- barium zinc oxide Ba₂ZnO₃ (C2/c), vacancy on the oxygen sublattice (V_{O}): ML-r²SCAN with HSE06 band edges (remark: further charges may be stable) (0/+1) level relative to the valence band maximum 2.40 eV
- Cs₂₁K₃Te₈Se₄ (Immm), selenium antisite on the tellurium site (Se_{Te}): ML-DD-RSH-CAM (remark: further charges may be stable) (0/+1) level relative to the valence band maximum 0.78 eV
- MgGaON (Pca2₁), dysprosium-on-gallium substitution (Dy_{Ga}): ML-r²SCAN with HSE06 band edges (remark: further charges may be stable; 4f levels left out) (0/+1) level relative to the valence band maximum 0.44 eV
- CaFe2O4-type CaCo₂O₄, lanthanum-on-calcium substitution (La_{Ca}): ML-r²SCAN with HSE06 band edges (remark: further charges may be stable) (0/+1) level relative to the valence band maximum 2.49 eV
- zinc indium telluride Zn₅In₂Te₈ (I-4m2), magnesium-on-indium substitution (Mg_{In}): ML-DD-RSH-CAM (remark: further charges may be stable) (0/+1) level relative to the valence band maximum 0.01 eV
- SnO2 (Pbcn), N on O's site: ML-DD-RSH-CAM (remark: further charges may be stable) (0/+1) level relative to the valence band maximum 2.21 eV
- bismuth oxide Bi₂O₃ (P-42₁c), nitrogen-on-oxygen substitution (N_{O}): ML-HSE06 (remark: further charges may be stable) (0/+1) level relative to the valence band maximum 0.86 eV